Estimated by a model fitted to DFT

Q: What does surrogate r²SCAN+rVV10 give for the B2 NdCd(110)/tetragonal Ba2Nb5O9(001) interface?
A: The work of separation is 1.64 J m-2.

Task: estimate the surrogate r²SCAN+rVV10 result for the cubic TiIr3(111)/rhombohedral MgPdF6(0001) interface (remark: this method failed a lab check: work of separation).
Answer: work of separation 3.5 J m-2

Q: What does surrogate r²SCAN+rVV10 give for R-3m PtCoO2(11-20) on P4/mmm PdHg(110)?
A: The work of separation is 1.76 J m-2.

Q: What does surrogate r²SCAN+rVV10 give for the cubic MnO(100)/sodalite-type Ca4Al6O13(100) interface?
A: The work of separation is 1.32 J m-2.

Task: estimate the surrogate r²SCAN+rVV10 result for P63/mmc Nd(0001) on Pmn21 Cu3PSe4(010) (remark: this method failed a lab check: work of separation).
Answer: work of separation 2.71 J m-2

Task: estimate the surrogate r²SCAN+rVV10 result for the hexagonal LaGa2(0001)/hexagonal Zn(0001) interface.
Answer: work of separation 1.94 J m-2

Q: What does surrogate r²SCAN+rVV10 give for the A15 Nb3Te(110)/cubic YMg(110) interface?
A: The work of separation is 2.95 J m-2.

Task: estimate the surrogate r²SCAN+rVV10 result for the rhombohedral Ni3Se2(10-11)/α-Ta(100) interface.
Answer: work of separation 3.43 J m-2

Q: What does surrogate r²SCAN+rVV10 give for the face-centered cubic Ni(100)/D8m W5Si3(100) interface?
A: The work of separation is 3.32 J m-2.

Q: What does surrogate r²SCAN+rVV10 give for the cubic CoSi2(110)/cubic PdCu3(100) interface?
A: The work of separation is 3.46 J m-2.

Q: What does surrogate r²SCAN+rVV10 give for the tetragonal WSi2(001)/tetragonal InGaSb2(100) [zincblende (110)] interface (remark: this method failed a lab check: work of separation)?
A: The work of separation is 1.36 J m-2.

Q: What does surrogate r²SCAN+rVV10 give for P63/mmc Nb2AlC(0001) on Cmcm SrSn(111)?
A: The work of separation is 2.66 J m-2.

Q: What does surrogate r²SCAN+rVV10 give for the normal spinel MgIn2S4(100)/cubic antiperovskite K3AuO(100) interface?
A: The work of separation is 0.77 J m-2.

Task: estimate the surrogate r²SCAN+rVV10 result for the cubic ZrC(100)/cubic Rb2SnCl6(100) interface (remark: this method failed a lab check: work of separation).
Answer: work of separation 0.24 J m-2

Task: estimate the surrogate r²SCAN+rVV10 result for the cubic HfC(100)/orthorhombic Sb2Se3(100) interface (remark: this method failed a lab check: work of separation).
Answer: work of separation 0.57 J m-2

Q: What does surrogate r²SCAN+rVV10 give for Cmcm ScSi(111) on Fm-3m TiC(100)?
A: The work of separation is 2 J m-2.

Q: What does surrogate r²SCAN+rVV10 give for Pm-3m ZrRu(110) on Pnma Nd2S3(101) (remark: this method failed a lab check: work of separation)?
A: The work of separation is 1.77 J m-2.

Q: What does surrogate r²SCAN+rVV10 give for the face-centered cubic Pt(110)/cubic ScPd3(111) interface?
A: The work of separation is 3.81 J m-2.

Q: What does surrogate r²SCAN+rVV10 give for the α-Th(100)/rhombohedral KTbS2(10-14) interface (remark: this method failed a lab check: work of separation)?
A: The work of separation is 1.37 J m-2.

Task: estimate the surrogate r²SCAN+rVV10 result for the orthorhombic Pd3S(001)/cubic ScSe(100) interface.
Answer: work of separation 2.2 J m-2

Q: What does surrogate r²SCAN+rVV10 give for the rutile-type RuO2(100)/tetragonal GeO2(101) interface (remark: this method failed a lab check: work of separation)?
A: The work of separation is 2.33 J m-2.

Q: What does surrogate r²SCAN+rVV10 give for the orthorhombic CuSbS2(001)/wurtzite-stannite Cu2ZnSiS4(010) interface?
A: The work of separation is 0.85 J m-2.

Q: What does surrogate r²SCAN+rVV10 give for the CsCl-type YbPd(111)/α-BaCu2Se2(101) interface (remark: this method failed a lab check: work of separation)?
A: The work of separation is 1.74 J m-2.

Q: What does surrogate r²SCAN+rVV10 give for the monoclinic TaSb2(10-1)/rhombohedral AgScO2(11-20) interface (remark: this method failed a lab check: work of separation)?
A: The work of separation is 0.65 J m-2.